{"formula": "glassy Ge-Te-Se-As (19 at.% Te, 15 at.% Se and 13 at.% As, balance Ge)", "xc": "ML-r2SCAN+rVV10", "remark": "a learned potential made the glass", "mean bond length [Å]": 2.548}